Predictions of a model fitted to DFT for real and hypothetical materials (not first-principles results):

According to ML-r²SCAN, Rb2NaAlF6 (P21, no. 4) has a hole mass of 23.7 m_e.
At the ML-r²SCAN+rVV10 level, Rb3Ag3MoPb3Se4S6 (C2/m) shows a hole mass of 1.27 m_e.
At the ML-r²SCAN+U level, MnPdAsO6 (C2/c, no. 15) shows a hole mass of 2.49 m_e.
At the ML-r²SCAN level, CaMg3Ga6IrF24 (C2/m, no. 12) shows a hole mass of 16.1 m_e.
According to ML-r²SCAN, CeZr2N4 (Cm) has a hole mass of 1.46 m_e.
At the ML-r²SCAN, averaged at 300 K, over all directions level, Mg2Cu4Si3Te6Au3S6 (C2, no. 5) shows a mean hole mass of 1.25 mₑ.
According to ML-r²SCAN, GaLaO2(O2) (Cm) has a hole mass of 2.79 m_e.
At the ML-r²SCAN level, Na2YIO6 (P21/c, no. 14) shows a hole mass of 6.4 m_e.
At the ML-r²SCAN+rVV10 level, Zn2Cd2HgSeS4 (P1, no. 1) shows a hole mass of 0.85 m_e.
According to ML-r²SCAN+rVV10, Ga4Te5S (Pmm2, no. 25) has a hole mass of 0.59 m_e.
At the ML-r²SCAN+rVV10 level, Ba4CaSe5 (R-3m, no. 166) shows a hole mass of 0.92 m_e.
At the ML-r²SCAN+rVV10 level, Sn2TaO6 (P-3) shows a hole mass of 1.75 m_e.
According to ML-r²SCAN+rVV10, BaLa2F8 (C2/m, no. 12) has a hole mass of 5.3 m_e.
According to ML-r²SCAN+U, NaNiPO4 (Cmcm, no. 63) has a hole mass of 2.64 m_e.
According to ML-r²SCAN+rVV10, C9Na7BrCuN3O2 (P-1) has a hole mass of 8.8 m_e.
At the ML-r²SCAN+rVV10 level, CuGeCl4 (C2/m, no. 12) shows a hole mass of 2.56 m_e.
According to ML-r²SCAN+U, MgMo2O5 (Cmcm) has a hole mass of 3.22 m_e.
At the ML-HSE06 with spin-orbit coupling where it matters, averaged at 300 K level, BaNpCl6 (R-3, no. 148) shows a mean hole mass in HSE06 of 18.3 mₑ.
According to ML-r²SCAN+rVV10, Fr10Li5La3Lu2I30 (P21/m, no. 11) has a hole mass of 2.65 m_e.
According to ML-r²SCAN, AcBiSnO6 (P-31c, no. 163) has a hole mass of 3.9 m_e.
According to ML-r²SCAN, CaCu3O4 (Pm-3n, no. 223) has a hole mass of 1.69 m_e.
At the ML-r²SCAN+rVV10 level, Cs2CdTiS4 (Fddd, no. 70) shows a hole mass of 2.26 m_e.
According to ML-r²SCAN+rVV10, Bi2ZnO4 (P42/mbc, no. 135) has a hole mass of 2.52 m_e.
According to ML-r²SCAN, GaSnVO6 (P-31c, no. 163) has a hole mass of 2.53 m_e.